Approximate values from a learned model:

We ran ML-r2SCAN+rVV10 on La₆PPtSe₂S₂ [P-1] and found that its highest plasma frequency ω_p in any direction is 2.39 eV.
When Ca₂RhAu₂ [P1] is calculated with ML-r2SCAN+rVV10, the highest plasma frequency ω_p in any direction is 3.65 eV.
We ran ML-DFT (r2SCAN) on Sc₂Ir₅GaSi₂ [P4/mbm] and found that its highest plasma frequency ω_p in any direction is 7.02 eV.
When Cu₆BGe [Pmm2] is calculated with ML-DFT (r2SCAN), the highest plasma frequency ω_p in any direction is 7.28 eV.